monoclinic GeSc2P4O11 (space group C2) / ML-HSE06 hybrid DFT / static dielectric constant κ: 9.3
orthorhombic CsCuTiF6 (space group Pbcm) / ML-r2SCAN meta-GGA / static dielectric constant κ: 10.2
tetragonal lithium metavanadate (space group P4/mbm) / ML-HSE06 hybrid DFT / static dielectric constant κ: 10.0
rhombohedral LiCr3Ge2O8 (space group R-3m) / ML-PBEsol+U / static dielectric constant κ: 10.9
monoclinic LaZnTeS (space group P21/c) / ML-r2SCAN meta-GGA / static dielectric constant κ: 20.8
tetragonal lithium hexafluorostannate (space group P42/mnm) / ML-r2SCAN0 / static dielectric constant κ: 6.04
orthorhombic yttrium oxyorthogermanate (space group Cmcm) / ML-r2SCAN meta-GGA / static dielectric constant κ: 12.2
orthorhombic KMn2S2 (space group Aea2) / ML-r2SCAN meta-GGA / static dielectric constant κ: 10.1
orthorhombic thorium diselenide (space group Pnma) / ML-r2SCAN meta-GGA / static dielectric constant κ: 26.7
rhombohedral CaAl4P4Se (space group R3m) / ML-r2SCANh / static dielectric constant κ: 9.5
orthorhombic AgCrHfS4 (space group Imma) / ML-r2SCAN meta-GGA / static dielectric constant κ: 18.6
hexagonal Rb3Fe2F9 (space group P63/mmc) / ML-r2SCAN+U+rVV10 and HSE06 / static dielectric constant κ: 6.6
monoclinic strontium gallate (space group P21) / ML-r2SCAN meta-GGA / static dielectric constant κ: 9.7
monoclinic MgFeSi2O6 (space group C2/c) / ML-r2SCAN meta-GGA / static dielectric constant κ: 7.5
tetragonal K2PbAs2S6 (space group P42/m) / ML-r2SCAN and r2SCAN+rVV10 / static dielectric constant κ: 13.5
tetragonal Cu2CdSiTe4 (space group I-42m) / ML-r2SCAN and r2SCAN+rVV10 / static dielectric constant κ: 12.4
orthorhombic Sr6Tl3Co7O21 (space group Cmc21) / ML-r2SCAN+U and HSE06 / static dielectric constant κ: 18.1
rhombohedral NaInSe2 (space group R-3m) / ML-r2SCAN meta-GGA / static dielectric constant κ: 16.0
triclinic K6V2P6W3O32 (space group P-1) / ML-r2SCAN and r2SCAN+rVV10 / static dielectric constant κ: 10.8
Rb5Ba4Sr6Bi5S20 (space group Fmm2) / ML-r2SCAN meta-GGA / static dielectric constant κ: 19.5
BaMn(GeO3)2 (space group P-31c) / ML-r2SCAN+U, with HSE06's ε∞ / static dielectric constant κ: 10.5
trigonal ScCrF5 (space group P312) / ML-r2SCAN+U+rVV10 and HSE06 / static dielectric constant κ: 6.26
orthorhombic Sr3SiO (space group Pnma) / ML-r2SCAN and r2SCAN+rVV10 / static dielectric constant κ: 26.6
rhombohedral BaLaScHfO6 (space group R3) / ML-r2SCAN meta-GGA / static dielectric constant κ: 35.4